Calculated results with some random noise added

Compound; Space group; System; Theory; Remark; Result
α-quartz silica; P3221, trigonal; Ga(Si)–Ga(Si) pair; approximate hybrid DFT (HSE06); -; (2-/-) CTL above the VBM 3.41 eV
ferroelectric orthorhombic hafnia; -; Ti(Hf)–v(Hf) pair; approximate hybrid DFT (HSE06); "the host may rearrange around Ti_Hf–v_Hf(0); the host may rearrange around Ti_Hf–v_Hf(-1); Ti_Hf–v_Hf can rearrange into a lower defect"; (-/0) CTL above the VBM 1.86 eV
corundum (aluminum oxide); -; Zr(Al)–H(i) pair; approximate hybrid DFT (HSE06); -; (2-/-) CTL above the VBM 7.88 eV
aluminum nitride (AlN); -; Be(Al)–Zn(Al) pair; approximate hybrid DFT (HSE06); -; (-/0) CTL above the VBM 0.82 eV
carbon (C); Fd-3m, cubic; Ge(C)–H(i) pair; approximate hybrid DFT (HSE06); Ge_C–H_i(0) is lower with its parts further apart; (-/0) CTL above the VBM 4.13 eV
ordered Hf0.5Zr0.5O2; Pc, monoclinic; point defect W(Hf), an ordered alloy; approximate hybrid DFT (HSE06); -; (+/2+) CTL above the VBM 3.63 eV